Machine-learning estimates, not calculations

We ran ML-HSE06 on the nearest-neighbour pair of a single Si interstitial and one Ag atom in place of a host Si atom in diamond cubic Si and found that its fixed-charge binding energy (q = +1) is 3.14 eV. We ran ML-HSE06 on a complex of Cd substituting for Ga and Hf substituting for Ga in wurtzite GaN (P63mc) and found that its binding energy for Cd_Ga(0) + Hf_Ga(+1) → Cd_Ga–Hf_Ga(+1) is 0.17 eV. We ran ML-predicted HSE06 on Nb substituting for Hf directly beside an interstitial F atom in monoclinic HfO2 and found that its binding energy (positive if they attract) (Nb_Hf(0) + F_i(-1) → Nb_Hf–F_i(-1)) is 0.14 eV. We ran ML-HSE06 on interstitial N immediately neighbouring an interstitial F atom in 4H-SiC and found that its association energy for F_i(-1) + N_i(0) → F_i–N_i(-1) is 0.76 eV. When one H atom in an interstitial position adjacent to a single Ni interstitial in bulk hexagonal BN is calculated with surrogate HSE06, the binding energy (positive if they attract) (H_i(-1) + Ni_i(0) → H_i–Ni_i(-1)) is 0.78 eV. We ran ML-predicted HSE06 on a nearest-neighbor pair of Li substituting for Al and Cl at an O site in sapphire (Al2O3) and found that its binding energy when E_F lies at the conduction band's bottom is 1.12 eV. When In replacing a Ge atom paired with a Zn atom occupying a Ge site in zinc-blende SiGe (F-43m) (an ordered alloy) is calculated with surrogate HSE06, the defect-pair binding energy for In_Ge(-1) + Zn_Ge(-2) + 2 h⁺ → In_Ge–Zn_Ge(-1) is 0.05 eV. When a complex of substitutional La on the Ga sublattice and O replacing a Zn atom in InGaZnO4 (P2/m) (an ordered alloy) is calculated with ML-predicted HSE06, the binding energy of the 0 complex is 1.02 eV. When barium replacing a zirconium atom next to yttrium in place of one zirconium atom in monoclinic ZrO2 is calculated with ML-predicted HSE06, the pair binding energy at total charge +1 is 0.44 eV. We ran ML-predicted HSE06 on a complex of Li replacing a Hf atom and Mn substituting for Zr in HfZrO4 (Pc) (an ordered alloy) and found that its energy gain upon Li_Hf(-1) + Mn_Zr(0) → Li_Hf–Mn_Zr(-1) is 0.73 eV. When a Ga_Se substitution next to Na replacing a Zn atom in zinc-blende ZnSe is calculated with estimated HSE06, the reaction energy gain for Ga_Se(+3) + Na_Zn(-1) → Ga_Se–Na_Zn(+2) is 1.62 eV. We ran ML-estimated HSE06 on the 1NN complex of C at an interstitial site with the Ca-on-La substitution in rhombohedral LaAlO3 (R-3c) and found that its binding energy (positive if they attract) (between neutral defects) is 3.47 eV. When a complex of a Be atom at an interstitial site and a F_i interstitial in α-quartz SiO2 (P3221) is calculated with surrogate HSE06, the energy lowering upon pairing, Be_i(+2) + F_i(-1) → Be_i–F_i(+1) is 3.1 eV. When the F interstitial immediately neighbouring an extra Mn atom between lattice sites in cubic Y2O3 (Ia-3) is calculated with surrogate HSE06, the E_B (neutral) is 2.93 eV. When Ag on Si's site next to O on N's site in beta-Si3N4 (P63/m) is calculated with surrogate HSE06, the complex binding energy, Ag_Si(-2) + O_N(+1) → Ag_Si–O_N(-1) is 2.59 eV.